Machine-learning estimates:

film of Au3W on SiO2; ML-DFT (r2SCAN) (remark: a learned potential made the glass); unrelaxed work of separation 0.11 J/m²
film of Sr3Be on SiO2; ML-DFT (r2SCAN) (remark: a learned potential made the glass); unrelaxed work of separation 3.07 J/m²
film of PtRe on HfSiO4, interfacial oxygen 2 nm⁻²; ML-DFT (r2SCAN) (remark: a learned potential made the glass); unrelaxed work of separation 1.19 J/m²
film of crystalline Nb3AlN4 on SiO2; ML-DFT (r2SCAN) (remark: a learned potential made the glass); unrelaxed work of separation 1.24 J/m²
film of crystalline Tc on HfO2, interfacial oxygen 2 nm⁻²; ML-DFT (r2SCAN) (remark: a learned potential made the glass); unrelaxed work of separation 2.22 J/m²
film of YRu on SiO2; ML-DFT (r2SCAN) (remark: a learned potential made the glass); unrelaxed work of separation 2.14 J/m²
crystalline Ru3Sc on amorphous ZrO2 with 7 O/nm² between them; ML-DFT (r2SCAN) (remark: a learned potential made the glass); unrelaxed work of separation 3.87 J/m²
film of FeBe on SiO2; ML-DFT (r2SCAN) (remark: a learned potential made the glass); unrelaxed work of separation 1.76 J/m²